Surrogate-model predictions

estimated r2SCAN+rVV10 predicts that Fm-3m Co2MnSn(100) on Fm-3m Al(100) has a work of separation per unit area of 4.4 J m⁻².
estimated r2SCAN+rVV10 gives a cubic TiN(100)/orthorhombic AuSn4(110) junction a work of separation per unit area of 0.9 J m⁻².